Estimated by a model fitted to DFT

* gold(100) [Fm-3m]/LuIr2(111) [Fd-3m]: ML-estimated r²SCAN+rVV10 work of separation per unit area 3.35 J m⁻²
* SrMg(100) [Pm-3m]/erbium(0001) [P63/mmc]: ML-estimated r²SCAN+rVV10 work of separation per unit area 1.77 J m⁻²
* Fm-3m PtIn2(111) on P63/mmc Li3As(10-10): ML-estimated r²SCAN+rVV10 (remark: this method failed a lab check: work of separation) work of separation per unit area 1.14 J m⁻²
* Pm-3m TmTl(111) on Fm-3m SrF2(111): ML-estimated r²SCAN+rVV10 (remark: this method failed a lab check: work of separation) work of separation per unit area 0.78 J m⁻²
* Pbcn W2C(010) on P63mc AlN(10-10): ML-estimated r²SCAN+rVV10 (remark: this method failed a lab check: work of separation) work of separation per unit area 3.5 J m⁻²
* lead zirconate (001) [Pbam]/Ba3In2O6(001) [I4/mmm]: ML-estimated r²SCAN+rVV10 work of separation per unit area 2.67 J m⁻²
* TbZn(111) [Pm-3m]/CaCd2P2(0001) [P-3m1]: ML-estimated r²SCAN+rVV10 (remark: this method failed a lab check: work of separation) work of separation per unit area 1.84 J m⁻²
* cesium(100) [Im-3m]/zirconia(111) [Fm-3m]: ML-estimated r²SCAN+rVV10 (remark: this method failed a lab check: work of separation) work of separation per unit area 0.58 J m⁻²
* tantalum arsenide (103) [I41md]/indium niobate (010) [P2/c]: ML-estimated r²SCAN+rVV10 (remark: this method failed a lab check: work of separation) work of separation per unit area 0.91 J m⁻²
* NbGa3(001) [I4/mmm]/lanthanum phosphide (100) [Fm-3m]: ML-estimated r²SCAN+rVV10 (remark: this method failed a lab check: work of separation) work of separation per unit area 1.6 J m⁻²
* zirconium dihydride (112) [I4/mmm]/titanium monosilicide (210) [Pnma]: ML-estimated r²SCAN+rVV10 work of separation per unit area 2.4 J m⁻²
* Ru2B3(10-12) [P63/mmc]/Co2FeGa(100) [Fm-3m]: ML-estimated r²SCAN+rVV10 work of separation per unit area 4.69 J m⁻²
* B13C2(0001) [R-3m]/SmRh(111) [Pm-3m]: ML-estimated r²SCAN+rVV10 work of separation per unit area 3.7 J m⁻²
* I4/mmm MoSi2(001) on Cmce Ga(111): ML-estimated r²SCAN+rVV10 work of separation per unit area 2.01 J m⁻²
* I4/mcm CuAl2(110) on R-3m Bi4Se3(0001): ML-estimated r²SCAN+rVV10 work of separation per unit area 0.71 J m⁻²
* Fddd TiSi2(111) on P63/mmc CuAlO2(10-10): ML-estimated r²SCAN+rVV10 (remark: this method failed a lab check: work of separation) work of separation per unit area 1.19 J m⁻²